{"formula": "GaAs/ZnxMg1−xS (x = 0.1875) heterostructure (substrate: GaAs(001))", "xc": "ML-HSE06+SOC", "remark": "this method failed a lab check", "valence band discontinuity ΔE_v (positive if higher in GaAs) [eV]": 2.3}
{"formula": "GaP/GaAs0.5625P0.4375 on In0.0625Al0.8125Ga0.125As0.9375Sb0.0625(001)", "xc": "ML-HSE06+SOC", "remark": "this method failed a lab check", "valence band discontinuity ΔE_v (positive if higher in GaP) [eV]": -0.1}
{"formula": "InxGa1−xAs (x = 0.5)/InxGa1−xAs (x = 0.4375) heterostructure (substrate: InP(001))", "xc": "ML-HSE06+SOC", "remark": "this method failed a lab check", "valence band discontinuity ΔE_v (positive if higher in In0.5Ga0.5As) [eV]": 0.0}
{"formula": "ZnSe/Hg0.1875Zn0.8125S0.5Se0.5 on InP(001)", "xc": "ML-HSE06+SOC", "remark": "this method failed a lab check", "valence band discontinuity ΔE_v (positive if higher in ZnSe) [eV]": 0.1}
{"formula": "Zn0.75Mg0.25Se/In0.1875Al0.8125As0.9375P0.0625 on GaAs(001)", "xc": "ML-HSE06+SOC", "remark": "this method failed a lab check", "valence band discontinuity ΔE_v (positive if higher in Zn0.75Mg0.25Se) [eV]": -0.8}
{"formula": "AlxGa1−xAs (x = 0.5)/InxAl1−xAs (x = 0.25) heterostructure (substrate: In0.3125Ga0.6875As(110))", "xc": "ML-HSE06+SOC", "remark": "this method failed a lab check", "valence band discontinuity ΔE_v (positive if higher in Al0.5Ga0.5As) [eV]": 0.2}
{"formula": "ZnS1−xSex (x = 0.8125)/InxGa1−xP (x = 0.375) heterostructure (substrate: Ge(110))", "xc": "ML-HSE06+SOC", "remark": "this method failed a lab check", "valence band discontinuity ΔE_v (positive if higher in ZnS0.1875Se0.8125) [eV]": -0.6}
{"formula": "Si1−xGex (x = 0.53125)/Ge heterostructure (substrate: Si0.5Ge0.5(001))", "xc": "ML-HSE06+SOC", "remark": "this method failed a lab check", "valence band discontinuity ΔE_v (positive if higher in Si0.46875Ge0.53125) [eV]": -0.5}
{"formula": "MgS1−xTex (x = 0.6875)/HgxCd1−xTe (x = 0.5625) heterostructure (substrate: CdTe(001))", "xc": "ML-HSE06+SOC", "remark": "this method failed a lab check", "valence band discontinuity ΔE_v (positive if higher in MgS0.3125Te0.6875) [eV]": -0.8}
{"formula": "In0.5625Ga0.4375As0.8125Sb0.1875/AlAs1−xSbx (x = 0.75) heterostructure (substrate: GaSb(001))", "xc": "ML-HSE06+SOC", "remark": "this method failed a lab check", "valence band discontinuity ΔE_v (positive if higher in In0.5625Ga0.4375As0.8125Sb0.1875) [eV]": 0.2}
{"formula": "InxGa1−xP (x = 0.4375)/Hg0.125Zn0.875S0.25Se0.75 heterostructure (substrate: GaAs(001))", "xc": "ML-HSE06+SOC", "remark": "this method failed a lab check", "valence band discontinuity ΔE_v (positive if higher in In0.4375Ga0.5625P) [eV]": 0.4}
{"formula": "ZnTe/InxGa1−xSb (x = 0.1875) heterostructure (substrate: GaSb(001))", "xc": "ML-HSE06+SOC", "remark": "this method failed a lab check", "valence band discontinuity ΔE_v (positive if higher in ZnTe) [eV]": -0.8}
{"formula": "Hg0.3125Zn0.6875S0.375Te0.625/InP heterostructure (substrate: InAs(001))", "xc": "ML-HSE06+SOC", "remark": "this method failed a lab check", "valence band discontinuity ΔE_v (positive if higher in Hg0.3125Zn0.6875S0.375Te0.625) [eV]": 0.2}
{"formula": "GaAs1−xSbx (x = 0.9375)/In0.5Al0.5As0.5Sb0.5 heterostructure (substrate: InAs(001))", "xc": "ML-HSE06+SOC", "remark": "this method failed a lab check", "valence band discontinuity ΔE_v (positive if higher in GaAs0.0625Sb0.9375) [eV]": 0.5}
{"formula": "GaAs1−xSbx (x = 0.8125)/AlSb heterostructure (substrate: In0.34Al0.66As(001))", "xc": "ML-HSE06+SOC", "remark": "this method failed a lab check", "valence band discontinuity ΔE_v (positive if higher in GaAs0.1875Sb0.8125) [eV]": 0.3}
{"formula": "In0.25Al0.375Ga0.375Sb/AlAs0.125Sb0.875 on GaSb(001)", "xc": "ML-HSE06+SOC", "remark": "this method failed a lab check", "valence band discontinuity ΔE_v (positive if higher in In0.25Al0.375Ga0.375Sb) [eV]": 0.4}